Estimates, from a fitted model

For each compound: ML-estimated incompressibility [GPa]; ML-estimated average atomic volume [Å^3]; ML-estimated melting point [K]
Cr4Ge3Se2S8, 46.1, 19.50, 1200
intermetallic Ba0.92Eu0.08, 9.6, 61.4, 930
V4OSb3, 83, 17.11, 1500
CdSO3, 52, 13.75, 980
Gd2Ca0.7Sr0.3Al2O7, 183, 11.16, 2100
Ir3GePd3, 245, 14.45, 1600
AsCuHWO5, 51, 12.49, 940
Ca3Si0.04Ge0.96O, 68, 21.2, 1900
ytterbium iron hydride (Yb2FeH6) (Fm-3m, #225), 65, 9.55, 1200
europium cobalt oxide (EuCoO3), 177, 10.76, 1900
cerium iron oxide (Ce2Fe4O9), 143, 12.36, 1800
MgMoH4O6 (C2/c, #15), 31.9, 11.01, 720
Ni2CAs, 172, 11.02, 1200
niobium cobalt selenide (Nb2Co4Se9) (P-3c1, #165), 43.0, 19.42, 1300
caesium selenide (Cs2Se), 13.8, 44.1, 920
CrZrNi (Fm-3m), 149, 15.09, 1500
LaRu4Sb11.9Si0.1, 99, 23.5, 1400
V0.93Cr0.07 (Im-3m), 168, 13.63, 2000
SnSeO4, 31.6, 14.46, 990
Mn7N3, 143, 10.50, 1500
barium nickel niobium oxide (Ba11Ni3Nb4O24), 112, 15.00, 2000
lanthanum cadmium gallium oxide (LaCd0.06Ga0.94O3), 168, 11.97, 1900
Sb2SnBr, 30.3, 31.2, 670
ZrSbS0.9Se0.1, 90, 21.7, 1600